Surrogate-model predictions

Calculations on a nearest-neighbor pair of W in place of one Hf atom and a Sc atom occupying a Hf site in HfO2 in Pca21 with ML-predicted HSE06 (remark: shallow levels aren't counted) yield a transition level above valence band (-5/-7) of 5.92 eV.